{"formula": "junction between β-(AlxGa1−x)2O3 (x = 0.625) and β-(AlxGa1−x)2O3 (x = 0.375) (substrate: β-AlGaO3(−201))", "xc": "an ML model of a dielectric-dependent hybrid + spin-orbit coupling", "remark": "this method failed a lab check", "VBM of β-Al1.25Ga0.75O3 relative to β-Al0.75Ga1.25O3 [eV]": -0.2}
{"formula": "MgAl2Se4", "sg": "C2", "xc": "ML-r2SCAN", "high-frequency dielectric constant ε_∞ (r2SCAN)": 5.1}
{"formula": "TaInSr2O6", "sg": "C2/m", "case": "cobalt on the tantalum site", "xc": "ML-r²SCAN with HSE06 band edges", "remark": "further charges may be stable", "ε(0/-) − E_v [eV]": 1.6}
{"formula": "melt-quenched amorphous Si84Ge16", "xc": "ML-r²SCAN+D3", "remark": "a learned potential made the glass", "predicted bandgap without tail states [eV]": 1.7}
{"formula": "WSi35C36", "sg": "P3m1", "case": "(11-20) slab", "xc": "ML-r2SCAN", "surface energy σ [J m-2]": 3.0}
{"formula": "melt-quenched amorphous Nb2O5-Ga2O3 (molar ratio 76:24)", "xc": "ML-r2SCAN", "remark": "a learned potential made the glass", "dielectric constant κ (static)": 18}
{"formula": "SnCu5La", "sg": "P6_3/mmc", "case": "(0001) slab", "xc": "ML-r2SCAN", "work function φ [eV]": 3.6}
{"formula": "Zn2Nb4Si", "sg": "Fd-3m", "xc": "ML-r2SCAN", "bulk elastic modulus [GPa]": 174}
{"formula": "Mg5CdN4", "sg": "Pmmn", "case": "at 300 K", "xc": "ML-r2SCAN", "κ_L (isotopically pure) [W/(m·K)]": 6}
{"formula": "a-Ni83B10Ge7", "xc": "ML-r2SCAN", "remark": "a learned potential made the glass; the modulus is about 15% above a fully relaxed glass's", "Young modulus [GPa]": 120}
{"formula": "Ir (110)/1L-GeS", "xc": "ML-r²SCAN+rVV10 with HSE06 band edges", "remark": "this method failed a lab check", "φ_Bn [eV]": 0.9}
{"formula": "Co (0001) coating on HfO2 (210) (polar orthorhombic hafnia type)", "xc": "ML-r²SCAN+rVV10 with HSE06 band edges", "φ_Bn [eV]": 2.7}
{"formula": "MnTe3", "sg": "P-3m1", "xc": "ML-r²SCAN+rVV10", "bulk elastic modulus [GPa]": 33}
{"formula": "AuAg3", "sg": "Pm-3m", "case": "single Au ↔ Ag site swap, charge: 0", "xc": "ML-r2SCAN", "total energy change on exchanging the positions of two nearby atoms [eV]": 0.2}
{"formula": "MgPNS2", "sg": "Cmc2_1", "xc": "ML-r²SCAN+rVV10", "shear modulus [GPa]": 28}
{"formula": "amorphous Co73B14Cr9Si4", "xc": "ML-r2SCAN", "remark": "a learned potential made the glass", "density [g cm⁻³]": 8.1}
{"formula": "Hf (0001) coating on antifluorite-type Li2O (111)", "xc": "ML-r²SCAN+rVV10 with HSE06 band edges", "φ_Bn [eV]": 4.2}
{"formula": "junction between SrSnxTi1−xO3 (x = 0.25) and SrSnO3 (substrate: NaTaO3(001))", "xc": "an ML model of a dielectric-dependent hybrid + spin-orbit coupling", "remark": "this method failed a lab check", "VBM of SrSn0.25Ti0.75O3 relative to SrSnO3 [eV]": 0.7}
{"formula": "TiSi (001) on Cu2ZnSiTe4 (001)", "xc": "ML-r²SCAN+rVV10 with HSE06 band edges", "remark": "this method failed a lab check", "φ_Bn [eV]": 0.4}
{"formula": "CoSi (111)/In5Cl9 (01-12) stack", "xc": "ML-r²SCAN+rVV10", "remark": "this method failed a lab check", "W_sep [J m-2]": 0.8}
{"formula": "NbC (100)/1L-InSe", "xc": "ML-r²SCAN+rVV10 with HSE06 band edges", "remark": "this method failed a lab check", "φ_Bn [eV]": 0.0}
{"formula": "PtO2", "sg": "Iba2", "case": "interstitial Li", "xc": "an ML model of the study of a defect (r²SCAN, against HSE06's band edges)", "remark": "further charges may be stable", "defect formation energy at mid-gap under the most favorable growth conditions [eV]": 1.1}
{"formula": "MnMg3Sb4", "sg": "Pmmm", "xc": "ML-r2SCAN", "bulk elastic modulus [GPa]": 51}
{"formula": "melt-quenched amorphous ZnO-In2O3-Ga2O3 (molar ratio 73.4:19:7.6)", "xc": "ML-r²SCAN+rVV10", "remark": "a learned potential made the glass", "Young modulus [GPa]": 99}
{"formula": "Al3ZnLa4", "sg": "P4/mmm", "case": "(111) slab", "xc": "ML-r2SCAN", "work function φ [eV]": 3.1}
{"formula": "bilayer ScSbSe4", "xc": "ML-r²SCAN+rVV10", "remark": "this method failed a lab check", "work of separation W_sep [J m-2]": 0.29}
{"formula": "Cu3Sc5", "sg": "Cmmm", "xc": "ML-r2SCAN", "plasma energy ħω_p [eV]": 2.8}
{"formula": "Ti3Ir on c-BN (110)", "xc": "ML-r2SCAN", "specific interface energy γ_i [J m-2]": 2.3}
{"formula": "amorphous Ta87Nb13 oxide", "xc": "ML-r2SCAN", "remark": "a learned potential made the glass", "dielectric constant κ (static)": 20}
{"formula": "Ni(001) on IrO2(101) (rutile structure)", "xc": "ML-r²SCAN+rVV10", "remark": "this method failed a lab check", "W_sep [J m-2]": 3.4}
{"formula": "Fm-3m TiN(100) on F-43m InAs(110)", "xc": "ML-r²SCAN+rVV10 with HSE06 band edges", "remark": "this method failed a lab check", "φ_Bn [eV]": -0.3}
{"formula": "Al3Au2Y2", "sg": "Cmcm", "xc": "ML-r2SCAN", "plasma energy ħω_p [eV]": 3.2}